Neural-network predictions (not simulated directly)

ML-r2SCAN+rVV10 gives the face-centered cubic Pt (111)/α-Al (111) interface, lattice match 2 a contact potential of 1.70 eV. ML-r2SCAN+rVV10 predicts that the hexagonal Hf (10-10)/hexagonal Cr2AlC (10-10) interface has a contact potential of -0.40 eV. ML-r2SCAN+rVV10 predicts that the L12-ordered CuAu3 (110)/tetragonal MoSi2 (001) interface has a contact potential of 0.32 eV. ML-r2SCAN+rVV10 gives the hexagonal ScB2 (10-11)/α-Al (111) interface a contact potential of -0.32 eV. ML-r2SCAN+rVV10 gives the face-centered cubic Pd (111)/tetragonal TiH2 (101) interface, lattice match 2 a contact potential of 1.15 eV. ML-r2SCAN+rVV10 predicts that P-421c Pd4Se(110) on P63/mmc Cd(0001) has a contact potential of 0.85 eV. ML-r2SCAN+rVV10 gives the hexagonal Re (0001)/hexagonal C (0001) interface a contact potential of 0.74 eV. ML-r2SCAN+rVV10 predicts that the cubic ScAl3 (100)/rutile-type OsO2 (110) interface has a contact potential of -1.54 eV. ML-r2SCAN+rVV10 gives P63/mmc Er(0001) on P63/mmc Re(10-11), fit 3 a contact potential of -1.59 eV. ML-r2SCAN+rVV10 gives the hexagonal C (0001)/hexagonal Zr (10-10) interface a contact potential of 0.56 eV. ML-r2SCAN+rVV10 predicts that the cubic VN (100)/cubic HfW2 (111) interface has a contact potential of -1.12 eV. ML-r2SCAN+rVV10 gives the fcc Cu (111)/cubic ZrIr3 (100) interface a contact potential of -0.18 eV.